Formula; Functional; Remark; n-type Schottky barrier height [eV]
HfSiS/1L-BiOCl; ML-r2SCAN+rVV10 with HSE06 band edges; this method failed a lab check; 0.08